Pt2MnSn (Cmcm) was studied in ML-r2SCAN meta-GGA (remark: probably metallic, and in good metals electrons carry most of the heat), where its theoretical minimum κ_L equals 0.625 W m⁻¹ K⁻¹.
Within ML-r2SCAN meta-GGA, TiTaPd6 (P4/mmm) (remark: probably metallic, and in good metals electrons carry most of the heat) is found to have a theoretical minimum κ_L of 0.97 W m⁻¹ K⁻¹.
Within ML-r2SCAN meta-GGA, TiIr2O6 (P-31m) (remark: probably metallic, and in good metals electrons carry most of the heat) is found to have a theoretical minimum κ_L of 1.55 W m⁻¹ K⁻¹.
Within ML-r2SCAN meta-GGA, LaMgNi2Zn2 (P-3m1) (remark: probably metallic, and in good metals electrons carry most of the heat) is found to have a theoretical minimum κ_L of 0.749 W m⁻¹ K⁻¹.
Within ML-r2SCAN+rVV10, Be(NH3)2Se4 (P21) is found to have a theoretical minimum κ_L of 0.652 W m⁻¹ K⁻¹.
PrAuV2 (P4/nmm) was studied in ML-r2SCAN meta-GGA (remark: probably metallic, and in good metals electrons carry most of the heat), where its theoretical minimum κ_L equals 0.548 W m⁻¹ K⁻¹.
Within ML-r2SCAN+rVV10, Cs2WO2I4 (P21/c) is found to have a theoretical minimum κ_L of 0.220 W m⁻¹ K⁻¹.
Within ML-r2SCAN meta-GGA, La2HgO2 (I4/mmm) (remark: probably metallic, and in good metals electrons carry most of the heat) is found to have a theoretical minimum κ_L of 0.447 W m⁻¹ K⁻¹.
Mg2Zr2ZnCo2 (C2/m) was studied in ML-r2SCAN meta-GGA (remark: probably metallic, and in good metals electrons carry most of the heat), where its theoretical minimum κ_L equals 0.84 W m⁻¹ K⁻¹.
LiEuAs (Pnma) was studied in ML-r2SCAN meta-GGA (remark: probably metallic, and in good metals electrons carry most of the heat), where its theoretical minimum κ_L equals 0.615 W m⁻¹ K⁻¹.
Within ML-r2SCAN meta-GGA, CaAs3O4 (Pm-3n) (remark: probably metallic, and in good metals electrons carry most of the heat) is found to have a theoretical minimum κ_L of 0.800 W m⁻¹ K⁻¹.
Ag2ZnB2 (I4/mmm) was studied in ML-r2SCAN meta-GGA (remark: probably metallic, and in good metals electrons carry most of the heat), where its theoretical minimum κ_L equals 1.01 W m⁻¹ K⁻¹.
Within ML-r2SCAN meta-GGA, Be8Co3Pd (P4/nmm) (remark: probably metallic, and in good metals electrons carry most of the heat) is found to have a theoretical minimum κ_L of 2.18 W m⁻¹ K⁻¹.
BaMgSbSn2 (I-4m2) was studied in ML-r2SCAN meta-GGA (remark: probably metallic, and in good metals electrons carry most of the heat), where its theoretical minimum κ_L equals 0.353 W m⁻¹ K⁻¹.
Within ML-r2SCAN+U, BaMnP2O7 (P-1) is found to have a theoretical minimum κ_L of 0.98 W m⁻¹ K⁻¹.
Within ML-r2SCAN meta-GGA, SrLaMg10 (P4mm) (remark: probably metallic, and in good metals electrons carry most of the heat) is found to have a theoretical minimum κ_L of 0.688 W m⁻¹ K⁻¹.